Estimates, from a fitted model

Columns: ML-estimated bulk modulus K [GPa]; ML-estimated atomic volume Ω [Å³ per atom]
LaNi₄Sb₁₂ (Im3̄, no. 204) is 85 23.0
Ta₃Si is 210 16.65
Fe₈₅Ge₁₅ is 144 11.99
Fe₂HgF₆ is 82 13.06
Dy9Ru5O5 is 119 18.01
Zr₂PS is 141 18.07
Nb₁.₁Sc₁.₉ is 82 21.8
NH4Bi4S6I is 30.2 20.5
BaMg₂LiF₇ is 67 12.27
TiZrInFe is 118 17.68
CaS₀.₉₈Se₀.₀₂ is 63 23.1
Sn₃Bi₄Te₈Se₄ is 40.2 31.2
Na₂ReO₄ is 40.0 13.26
EuNiSi₃ is 95 16.97
NiSe₆O₁₃ is 39.3 13.85
BaGdI₅O₁₅ is 40.3 16.22
O3P2Se2 is 13.2 20.8
Ti3Si0.95Ge0.05C2 is 185 11.99
Hf0.34Pt0.66 is 209 16.84
MnVF₆ is 15.0 13.43
rubidium copper trifluoride (P6₅22, no. 179) is 45.6 14.57
B₂O₅ is 16.9 12.48
Mg₉Pd₂ is 53 20.2
Li₂CuGeO₅ is 78 10.64